Neural-network predictions for known or invented materials (not first-principles results):

Calculations on KCl(100) [Fm-3m] on top of La2SiO5(10-1) [P21/c] with ML-r²SCAN+rVV10 with HSE06 band edges yield a valence offset (film less substrate) of -0.82 eV.
With ML-r²SCAN+rVV10, we obtain for amorphous As20Ge71Te9 (remark: a learned potential made the glass) a formation energy of 0.15 eV/atom.